Predictions of a model fitted to DFT for real and hypothetical materials (not calculations)

trigonal Zn<sub>12</sub>Ag<sub>3</sub>Os<sub>2</sub>Pt<sub>7</sub> [P-3m1, trigonal]; ML-r²SCAN; interband ε<sub>2</sub> at 5 eV: 6.8
hexagonal SiIn<sub>5</sub>Cu<sub>2</sub> [P6<sub>3</sub>22, hexagonal]; ML-r²SCAN; interband ε<sub>2</sub> at 5 eV: 3.3
orthorhombic SrNi<sub>2</sub>Al<sub>3</sub> [Cmcm, orthorhombic]; ML-r²SCAN; interband ε<sub>2</sub> at 5 eV: 7.3
orthorhombic Sr<sub>2</sub>Pd<sub>3</sub>Zn<sub>5</sub> [Ibam, orthorhombic]; ML-r²SCAN; interband ε<sub>2</sub> at 5 eV: 3.7
monoclinic Pd<sub>5</sub>As [C2/m, monoclinic]; ML-r²SCAN; interband ε<sub>2</sub> at 5 eV: 5.9
tetragonal Y<sub>2</sub>Pd<sub>3</sub>CuSb<sub>4</sub> [P-4m2, tetragonal]; ML-r²SCAN; interband ε<sub>2</sub> at 5 eV: 7.3
orthorhombic Zr<sub>2</sub>V<sub>3</sub>B<sub>6</sub> [Cmmm, orthorhombic]; ML-r²SCAN; interband ε<sub>2</sub> at 5 eV: 10
La2PdSi2 [C2/m]; ML-r²SCAN; interband ε<sub>2</sub> at 5 eV: 9